NaAg<sub>3</sub>Br<sub>4</sub>Cl<sub>16</sub> in P6<sub>3</sub>/m, No. 176 was studied in ML-r2SCAN+rVV10, where its mean electron mass equals 1.75 m_e.
Within ML-r²SCAN, Ru<sub>2</sub>PdZn<sub>9</sub> (001) in P4/mmm, No. 123 is found to have a work function of 4.11 eV.
Within ML-r²SCAN, DyTa<sub>2</sub>Rh<sub>2</sub> in Fddd, No. 70 is found to have a shear modulus of 41.8 GPa.
Cr<sub>5</sub>Fe<sub>62</sub>P<sub>33</sub> glass was studied in ML-r²SCAN (remark: a learned potential made the glass), where its density equals 6.65 g/cm³.
a crystalline Ir<sub>3</sub>Sc gate electrode on ZrO<sub>2</sub> was studied in ML-r²SCAN (remark: a learned potential made the glass), where its unrelaxed work of separation equals 3.72 J/m².
Within ML-r2SCAN+rVV10, δ-MoN-type MoN(10−10) covered by Tl(0001) (remark: this method failed a lab check) is found to have a work of separation of 1.03 J/m².
Within ML-r2SCAN+rVV10, Ga<sub>33</sub>Se<sub>67</sub> glass (remark: a learned potential made the glass) is found to have a Young's modulus of 28.0 GPa.
The Mg–Cd exchange defect in Mg<sub>3</sub>CdS<sub>4</sub> in P-43m, No. 215 (charge: 0) was studied in ML-r²SCAN, where its energy to exchange two nearby atoms equals -0.04 eV.
the junction between β-AlIn<sub>0.25</sub>Ga<sub>0.75</sub>O<sub>3</sub> and β-Ga<sub>2</sub>O<sub>3</sub> on β-AlGaO<sub>3</sub>(010) was studied in an ML model of a dielectric-dependent hybrid+SOC (remark: this method failed a lab check), where its hole barrier from the first layer into the second equals -0.04 eV.
Within ML-r2SCAN+rVV10, the MgF<sub>2</sub>(100) (P4<sub>2</sub>/mnm)/BaSrTi<sub>2</sub>O<sub>6</sub>(100) (I4mm) [perovskite (110)] interface (remark: this method failed a lab check) is found to have a work of separation of 1.53 J/m².
GaSb with a Ga<sub>0.6</sub>Ta<sub>0.4</sub>O<sub>1.9</sub> overlayer was studied in ML-r2SCAN with hybrid band edges (remark: a learned potential made the glass; this method failed a lab check), where its electron barrier equals 1.37 eV.
Within ML-r2SCAN with HSE06's shift, Y<sub>0.92</sub>Ca<sub>0.08</sub>O<sub>1.46</sub> glass (remark: a learned potential made the glass; this method failed a lab check) is found to have a predicted Tauc gap of 5.12 eV.
Within ML-r²SCAN, TiAu<sub>6</sub>In in C2/m, No. 12 is found to have a predicted band gap of 0.00 eV.
the junction between GaAs and In<sub>0.125</sub>Al<sub>0.875</sub>As<sub>0.75</sub>P<sub>0.25</sub> on GaP(001) was studied in ML-HSE06+SOC (remark: this method failed a lab check), where its hole barrier from the first layer into the second equals 0.61 eV.
Within ML-HSE06, CsSnPS<sub>4</sub> in Pnma, No. 62 is found to have an electronic permittivity of 4.88.
Na(110) on V-ended V3Si(001) (A15 structure) was studied in ML-r2SCAN+rVV10 (remark: this method failed a lab check), where its work of separation equals 1.31 J/m².